Estimates, from a fitted model

Columns: ML-estimated bulk modulus K [GPa]; ML-estimated Debye temperature θ_D [K]
Fe2Na6O5 = 52 381
MoEuO4 = 89 349
GdPd2.88Ni0.12B0.44 = 147 255
Mo3Sb3.5Te3.5 = 91 272
RhIr4 = 331 418
BaNH3O5 = 29.8 269
LuCsSe2 = 40.6 198
Si4NdPt4 = 174 302
ZrSnS = 110 358
SrCaAs [I4/mmm] = 43.7 268
Mg3Se4 = 46.0 271
Tl2Ni3O6 = 160 316
Mo5SiNb2 = 251 453
Ga2Cr2C = 135 444
AlCu2 = 123 375
ClZr2 = 76 291
Al0.6Y0.4N [#186] = 153 611
AlNbHfC = 174 471
Ni0.01Rh0.99 = 268 494
Y5Ti5O17 = 198 604
Y2Mo2O3 = 161 411
Ti4Cu3MgO12 = 203 616
SbSe [#225] = 45.1 182
Al2BaYb2O7 = 141 460
AlCsGe3O8 = 67 389
AgGaCr3Li3Te8 = 37.9 198
K1.79Na0.21MgC2O6 = 55 451
OsGe2 = 193 383
AgTbS2 = 64 235
CrOF = 126 559
AlZnTi2 = 108 445